ML-r2SCAN+rVV10 predicts that the Nb3SiTe6 bilayer (remark: this method failed a lab check) has a separation work of 0.360 J m-2.

ML-DFT-HSE06 predicts that Li8TiP2N2 [Amm2] has an optical dielectric constant of 6.01.

ML-r2SCAN+U predicts that Zn7Ni8VO16 [R-3m] has a hole effective mass of 9.0 m0.

ML-DFT-r2SCAN predicts that TaNb5Mo4 [P4/mmm] has a predicted bandgap of 0.00 eV.

ML-r2SCAN+U and HSE06 predicts that NpVO3 [P21/c] has an optical dielectric constant of 5.92.

ML-DFT-r2SCAN gives Ag2GeS3 [Cc] an electron band mass of 0.183 m0.

ML-DFT-HSE06 gives AcGaIrO6 [P312] a predicted bandgap of 1.78 eV.

ML-DFT-HSE06 predicts that sulfur replacing fluorine (S_{F}) in Li2TcO3F3 [P31m] (remark: further charges may be stable) has a transition level ε(-1/0) measured from the VBM of 3.60 eV.

ML-DD-RSH-CAM predicts that As on In's site in Ba3Sr3Al3In3As10 [P-1] (remark: further charges may be stable) has a transition level ε(-1/0) measured from the VBM of 1.14 eV.

ML-DFT-r2SCAN gives KPd8Se4Br8 [P-4m2] a shear modulus μ of 6.9 GPa.

ML-DFT-r2SCAN predicts that NdIn3S6 [R3] has an electronic contribution to the dielectric constant from r2SCAN of 7.51.

ML-DFT-r2SCAN predicts that Sr3LaMg4 [P4/mmm] has an ωp of 3.20 eV.